These calculated values have been blurred a little, so none is exact.

The short answer is that the approximate DFT-HSE06 charge-state transition level (2+/1+) referenced to the VBM for a pair made of Si on the Ga site and Mn on the Ga site in gallium(III) nitride is 0.47 eV.
With exchange and correlation described by approximate PBE0, the charge-state transition level (1+/0) referenced to the VBM for a pair made of Ge on the Si site and C on the Si site in low quartz (silicon dioxide) is 1.4 eV.
According to approximate DFT-r2SCAN, the charge-state transition level (1+/1-) referenced to the VBM for Ge on Zr's site next to Ta on Zr's site in monoclinic ZrO2 (P21/c) equals about 3.0 eV.
With the approximate DFT-r2SCAN functional, the charge-state transition level (1-/2-) referenced to the VBM for Sc on Hf's site next to Si on Hf's site in monoclinic HfO2 (P21/c) works out to 4.0 eV.
Q: What is the approximate DFT-HSE06 charge-state transition level (2+/0) referenced to the VBM for O on P's site next to Se on P's site in zinc-blende InP (F-43m) (remark: the host may rearrange around O_P–Se_P(0))? A: about 0.55 eV.
When a pair made of Sn on the Hf site and Nb on the Hf site in monoclinic hafnium dioxide (P2$_{1}$/c) is treated with approximate DFT-r2SCAN, the charge-state transition level (0/2-) referenced to the VBM is about 3.69 eV.
For a system consisting of Al on Hf's site next to N on O's site in HfZrO4 (Pc, an ordered alloy), the approximate DFT-HSE06 charge-state transition level (1+/2-) referenced to the VBM is about 2.3 eV.
The value we adopt for the approximate PBE0 charge-state transition level (0/2-) referenced to the VBM of S on O's site next to a vacancy of Si in alpha-quartz SiO2 (P3221) is 5.6 eV.
In approximate DFT-r2SCAN, the charge-state transition level (1-/3-) referenced to the VBM associated with a pair made of a Cu interstitial and Ca on the Hf site in monoclinic hafnium dioxide is 4.38 eV.
Q: What is the approximate DFT-HSE06 charge-state transition level (5+/3+) referenced to the VBM for a pair made of S on the O site and N on the O site in β-gallia (remark: N_O–S_O(+5) may not be converged; the host may rearrange around N_O–S_O(+5))? A: about 1.04 eV.
According to approximate DFT-r2SCAN, the charge-state transition level (2-/4-) referenced to the VBM for Si on Hf's site next to Sr on Hf's site in HfO2 (Pca21) (remark: some electrons of Si_Hf–Sr_Hf(-4) may be the host's own) equals about 5.2 eV.
Here the charge-state transition level (7+/5+) referenced to the VBM for a pair made of N on the O site and C on the O site in monoclinic ordered Hf$_{0.5}$Zr$_{0.5}$O$_{2}$ (Pc, ordered alloy) (remark: the host may rearrange around C_O–N_O(+7); C_O–N_O(+7) may not be converged; C_O–N_O(+5) may not be converged; a level of C_O–N_O may be missing) is given by approximate DFT-HSE06 as 0.50 eV.
